These calculated values have been blurred a little, so none is exact

Task: estimate the approximate HSE06 result for the V_O defect as a nearest neighbour of Sc at a site normally held by Hf in HfZrO4 [Pc] (an ordered alloy).
Answer: transition level for 0/-1 relative to the VBM 4.51 eV

Q: What does approximate HSE06 give for vanadium (V, which isn't a vacancy) on Si's site in 4H-SiC [P63mc]?
A: The transition level above valence band (0/-1) is 1.61 eV.

Task: estimate the approximate HSE06 result for a nearest-neighbor pair of a Fe atom occupying a Ga site and Be on the Ga site in wurtzite GaN.
Answer: transition level above valence band (-1/-2) 3.01 eV

Task: estimate the approximate HSE06 result for a nearest-neighbor pair of a Zn atom occupying a Ga site and Zn at a Ga site in β-Ga2O3.
Answer: thermodynamic charge transition level (-1/-2) from the valence band 1.65 eV

Q: What does approximate HSE06 give for a vacancy on the Si sublattice immediately neighbouring a single Si vacancy in silicon (remark: at or just beyond a band edge in HSE06)?
A: The +2/+1 charge-state transition energy above the VBM is 0.09 eV.

Task: estimate the approximate HSE06 result for Al on Ti's site next to Nb on Ti's site in rutile TiO2 [P42/mnm] (remark: sensitive to the host's soft mode).
Answer: position of the +2/+1 level above the VBM 0.32 eV

Task: estimate the approximate HSE06 result for a nearest-neighbor pair of Si in place of one Al atom and Cl substituting for O in α-Al2O3 (remark: Cl_O–Si_Al(-2) has rearranged away from the named sites; the host may rearrange around Cl_O–Si_Al(-2)).
Answer: ε(-1/-2) referenced to the valence band edge 7.97 eV

Task: estimate the approximate HSE06 result for strontium replacing a zirconium atom beside lanthanum on the zirconium site in monoclinic ZrO2 (remark: the host may rearrange around La_Zr–Sr_Zr(0); the host may rearrange around La_Zr–Sr_Zr(-1)).
Answer: thermodynamic charge transition level (0/-1) from the valence band 0.95 eV

Q: What does approximate HSE06 give for Si occupying one In site in the first coordination shell of Si at a site normally held by In in cubic In2O3?
A: The ε(+3/+2) − E_V is -0.08 eV.

Task: estimate the approximate HSE06 result for a nearest-neighbor pair of an O vacancy and substitutional La on the Hf sublattice in monoclinic HfO2 [P21/c].
Answer: transition level above valence band (+2/+1) 0.38 eV

Q: What does approximate HSE06 give for the H interstitial and the V_O defect side by side in zircon-type ZrSiO4 (remark: the atom fills the vacancy)?
A: The thermodynamic +3/+1 level above the valence band is 2.24 eV.